According to ML-hybrid DFT (HSE06), the (110) tetragonal K₂Be₂SiAg₂SnO₈ surface in I-4, tetragonal (from the bulk band edges) has an ionisation energy of 5.46 eV.
According to ML-hybrid DFT (HSE06), the (001) surface of NiFe2O4 in P4122 (from the bulk band edges) has an ionisation energy of 6.53 eV.
According to ML-hybrid DFT (HSE06), the (0001) trigonal BaMnSeO₆ surface in P312, trigonal (from the bulk band edges) has an ionisation energy of 4.31 eV.
At the ML-hybrid DFT (HSE06) level, the (20-1) monoclinic CsTlSiS₃ surface in C2/m, monoclinic (from the bulk band edges) shows an ionisation energy of 4.94 eV.